Surrogate-model predictions

Calculations on substitutional W on the Hf site and the Mo-on-Hf substitution side by side in HfO2 in Pca21 with ML-HSE06 (remark: shallow levels aren't counted) yield a transition level above valence band (+3/+2) of 2.73 eV.
With ML-estimated HSE06, we obtain for a complex of substitutional S on the Si site and one Cu atom in an interstitial position at nearest-neighbour separation in 4H-SiC a charge-conserving binding energy for S_Si(+2) + Cu_i(+1) → S_Si–Cu_i(+3) of -0.87 eV.
Calculations on Ag at a site normally held by Si as a nearest neighbour of the F_i defect in silicon with surrogate HSE06 yield a reaction energy gain for Ag_Si(0) + F_i(+1) → Ag_Si–F_i(+1) of 0.76 eV.
With ML-estimated HSE06, we obtain for the Al_In-Te_As pair in In0.5Ga0.5As, with In and Ga in alternate (001) planes (the real alloy is mostly random) a reaction energy gain for Al_In(0) + Te_As(+1) → Al_In–Te_As(+1) of -0.04 eV.